Estimated by a model fitted to DFT

surrogate HSE06 run on 4H-SiC in P63mc, substitutional magnesium impurity at the silicon site adjacent to chlorine in an interstitial position finished: binding energy (positive if they attract) (Mg_Si(-1) + Cl_i(+1) → Mg_Si–Cl_i(0)) = 1.61 eV
ML-predicted HSE06 run on HfO2 in Pca21, K on Hf's site next to a vacancy of Hf finished: binding energy (positive if they attract) (K_Hf(-1) + v_Hf(0) → K_Hf–v_Hf(-1)) = 2.31 eV